Estimates for ideal, clean interfaces

Crystal	Functional	Remark	Result
NbRh3(110) [Pm-3m]/HfH2(112) [I4/mmm] stack	ML-predicted r²SCAN+rVV10	-	work per unit area to separate the interface into two free surfaces 3.79 J m-2
P63/mmc MgMoN2(10-12) on F-43m GaAs(100)	ML-predicted r²SCAN+rVV10	-	work per unit area to separate the interface into two free surfaces 1.61 J m-2
ZnCl2(100) [Pna21]/LaCuO2(01-12) [R-3m] stack	ML-predicted r²SCAN+rVV10	-	work per unit area to separate the interface into two free surfaces 1.08 J m-2
YbPd(110) [Pm-3m]/NbGe2(10-11) [P6222] stack	ML-predicted r²SCAN+rVV10	-	work per unit area to separate the interface into two free surfaces 2.63 J m-2
Pd3Sn(100) [Pm-3m]/ZrS(001) [P4/nmm] stack	ML-predicted r²SCAN+rVV10	-	work per unit area to separate the interface into two free surfaces 1.92 J m-2
BiOBr(001) [P4/nmm]/MgIn2S4(100) [Fd-3m] stack	ML-predicted r²SCAN+rVV10	-	work per unit area to separate the interface into two free surfaces 0.18 J m-2
W2B(101) [I4/mcm]/Si(100) [Fd-3m] stack	ML-predicted r²SCAN+rVV10	this method failed a lab check: work of separation	work per unit area to separate the interface into two free surfaces 3.94 J m-2
Pnnm Ti2Se(100) on Pm-3n V3Ge(110)	ML-predicted r²SCAN+rVV10	-	work per unit area to separate the interface into two free surfaces 4.07 J m-2
Pt(001) bonded to TiSi(210)	ML-predicted r²SCAN+rVV10	this method has passed no lab check, and failed one on pairs that react	reversible work per unit area to separate the interface into two free surfaces 4.73 J m-2
P63/mcm Hf5Ge3(10-10) on P63/mmc Ta4AlC3(0001)	ML-predicted r²SCAN+rVV10	-	work per unit area to separate the interface into two free surfaces 4.31 J m-2
Ni2In3(10-10) [P-3m1]/V(110) [Im-3m] stack	ML-predicted r²SCAN+rVV10	-	work per unit area to separate the interface into two free surfaces 3.65 J m-2
Fe(110) [Im-3m]/LaCuOS(101) [P4/nmm] stack	ML-predicted r²SCAN+rVV10	this method failed a lab check: work of separation	work per unit area to separate the interface into two free surfaces 1.97 J m-2
Ni3P(100) [I-4]/Mo2GaC(10-10) [P63/mmc] stack	ML-predicted r²SCAN+rVV10	-	work per unit area to separate the interface into two free surfaces 2.55 J m-2
CuZn(110) bonded to Y-ended YB2(11−21)	ML-predicted r²SCAN+rVV10	this method has passed no lab check, and failed one on pairs that react	reversible work per unit area to separate the interface into two free surfaces 2.08 J m-2
P6/mmm FeSn(0001) on Fm-3m Ir2P(111)	ML-predicted r²SCAN+rVV10	-	work per unit area to separate the interface into two free surfaces 3.56 J m-2
ScB12(100) [Fm-3m]/ZnP2(001) [P43212] stack	ML-predicted r²SCAN+rVV10	this method failed a lab check: work of separation	work per unit area to separate the interface into two free surfaces 2.46 J m-2
Co2AlSi2(01-11) [P-3m1]/Bi2Ti4O11(201) [C2/c] stack	ML-predicted r²SCAN+rVV10	this method failed a lab check: work of separation	work per unit area to separate the interface into two free surfaces 1.36 J m-2
PtAl(110) [P213]/ScPt(110) [Pm-3m] stack	ML-predicted r²SCAN+rVV10	-	work per unit area to separate the interface into two free surfaces 3.21 J m-2
YSi2(103) [I41/amd]/ScGe2(001) [Cmcm] stack	ML-predicted r²SCAN+rVV10	-	work per unit area to separate the interface into two free surfaces 1.64 J m-2
PtGe(011) [Pnma]/SrZrN2(10-14) [R-3m] stack	ML-predicted r²SCAN+rVV10	this method failed a lab check: work of separation	work per unit area to separate the interface into two free surfaces 1.41 J m-2
VIr3(100) [Pm-3m]/Sr2Nb5O9(001) [P4/mmm] stack	ML-predicted r²SCAN+rVV10	-	work per unit area to separate the interface into two free surfaces 2.19 J m-2
TbZn(111) [Pm-3m]/MgAl2Se4(0001) [R-3m] stack	ML-predicted r²SCAN+rVV10	this method failed a lab check: work of separation	work per unit area to separate the interface into two free surfaces 1.15 J m-2
I-42m Cu2CdGeSe4(103) on I-42m Cu2ZnGeSe4(103)	ML-predicted r²SCAN+rVV10	-	work per unit area to separate the interface into two free surfaces 1.24 J m-2
Au(111) [Fm-3m]/Zr(10-11) [P63/mmc] stack	ML-predicted r²SCAN+rVV10	-	work per unit area to separate the interface into two free surfaces 3.74 J m-2